## RbCO2F in P21/m
ML-r2SCAN results
r2SCAN-calculated gap in the absence of spin-orbit effects: 5.74 eV

## triclinic antimony trisulfide in P1̄, Se_Sb
ML-r2SCAN+rVV10 with HSE06 band edges results
remark: further charges may be stable
(0/-1) level's depth below the conduction band minimum: 1.24 eV

## monoclinic rubidium tantalate in C2/m, Mo_Ta, under the most favorable growth conditions for the defect
ML-r2SCAN with HSE06 band edges results
remark: further charges may be stable
formation energy in the -1 charge state with the Fermi level at the valence band maximum: 4.76 eV

## orthorhombic Ba₃Pd₂Zn₉ intermetallic in Immm
ML-r2SCAN results
ε2^inter(0.75 eV): 49.9